Estimates for ideal, clean interfaces

When a cubic Nb3Pt(110)/B1 NaI(110) junction is calculated with ML-estimated r²SCAN+rVV10 (remark: this method failed a lab check: work of separation), the work of separation is 0.9 J/m^2.

We ran ML-estimated r²SCAN+rVV10 on a cubic ZrRu(100)/cubic CsPbF3(100) junction (remark: this method failed a lab check: work of separation) and found that its work of separation is 1.8 J/m^2.

We ran ML-estimated r²SCAN+rVV10 on P-62m Pt2Ge(11-21) on I41/amd BaCu2O2(100) (remark: this method failed a lab check: work of separation) and found that its work of separation is 1.3 J/m^2.

When Pm-3n Cr3Si(110) on P213 CoSi(110) is calculated with ML-estimated r²SCAN+rVV10, the work of separation is 5.6 J/m^2.

When a cubic CsPbBr3(110)/B3 BeTe(110) junction is calculated with ML-estimated r²SCAN+rVV10, the work of separation is 0.4 J/m^2.

We ran ML-estimated r²SCAN+rVV10 on P63/mcm Sc5Ge3(10-10) on Fdd2 Ba3P4(010) (remark: this method failed a lab check: work of separation) and found that its work of separation is 1.5 J/m^2.

We ran ML-estimated r²SCAN+rVV10 on an orthorhombic Pt3Ge2(100)/CrB-type TaB(010) junction and found that its work of separation is 4.9 J/m^2.

We ran ML-estimated r²SCAN+rVV10 on P42/mnm V8N(100) on R-3m Bi4Te3(10-14) (remark: this method failed a lab check: work of separation) and found that its work of separation is 2.8 J/m^2.